compound	method	remark	work of separation [J/m²]
MoO<sub>2</sub>(10-1) [P2<sub>1</sub>/c] grown on Ti<sub>2</sub>O<sub>3</sub>(0001) [R-3c]	ML-r²SCAN+rVV10	this method failed a lab check	2.44